{"formula": "trigonal Nd4O5", "sg": "P-3", "xc": "ML-r²SCAN", "remark": "4f levels left out", "predicted bandgap energy [eV]": 0.0}